Surrogate-model predictions

At the ML-predicted r2SCAN+rVV10 level, Fd-3m LaRh2 (110)/P42/mnm GeO2 (100) (remark: this method failed a lab check: work of separation) shows a work of interfacial separation of 2.03 J/m^2.
At the ML-predicted r2SCAN+rVV10 level, P-3m1 TiTe2 (0001)/C2/m CoGe (100) shows a work of interfacial separation of 0.82 J/m^2.
At the ML-predicted r2SCAN+rVV10 level, P42/mnm SnO2 (110)/R-3m AgScO2 (01-12) shows a work of interfacial separation of 1.96 J/m^2.
According to ML-predicted r2SCAN+rVV10, P6/mmm YB2 (10-10)/P4mm PbTiO3 (100) (remark: this method failed a lab check: work of separation) has a work of interfacial separation of 3.07 J/m^2.
At the ML-predicted r2SCAN+rVV10 level, P63/mmc Ti3Al (0001)/R-3m MgAl2Se4 (0001) (remark: this method failed a lab check: work of separation) shows a work of interfacial separation of 0.75 J/m^2.
According to ML-predicted r2SCAN+rVV10, P6/mmm ScB2 (10-11)/R-3m NaYS2 (10-14) (remark: this method failed a lab check: work of separation) has a work of interfacial separation of 0.9 J/m^2.
At the ML-predicted r2SCAN+rVV10 level, Fm-3m DyH2 (111)/C2/m TaAs2 (20-1) shows a work of interfacial separation of 2.06 J/m^2.
According to ML-predicted r2SCAN+rVV10, P-31c Ti6O (0001)/P-31m CaSb2O6 (11-20) (remark: this method failed a lab check: work of separation) has a work of interfacial separation of 5.85 J/m^2.
At the ML-predicted r2SCAN+rVV10 level, P63/mmc Ti (0001)/Pmmn Cu3Al (100) shows a work of interfacial separation of 3.94 J/m^2.
At the ML-predicted r2SCAN+rVV10 level, Pnma NiSi(011) on I4/mmm Ba2HfS4(001) (remark: this method failed a lab check: work of separation) shows a work of interfacial separation of 1.15 J/m^2.
At the ML-predicted r2SCAN+rVV10 level, Pnma ZrGe (010)/R3m NiS (11-20) shows a work of interfacial separation of 2.41 J/m^2.
According to ML-predicted r2SCAN+rVV10, R-3 NiTiO3 (10-11)/P-31m CdAs2O6 (10-10) has a work of interfacial separation of 1.65 J/m^2.
According to ML-predicted r2SCAN+rVV10, Fm-3m Th (100)/Fm-3m Pb (111) has a work of interfacial separation of 1.83 J/m^2.
According to ML-predicted r2SCAN+rVV10, P-6m2 NbN (10-11)/P-43m Cu3NbSe4 (110) (remark: this method failed a lab check: work of separation) has a work of interfacial separation of 1.71 J/m^2.
According to ML-predicted r2SCAN+rVV10, P3121 Te(10-10) on P21/c As2Se3(010) has a work of interfacial separation of 0.32 J/m^2.
At the ML-predicted r2SCAN+rVV10 level, Immm V3B4 (001)/P63/mmc Hf2S (0001) shows a work of interfacial separation of 4.94 J/m^2.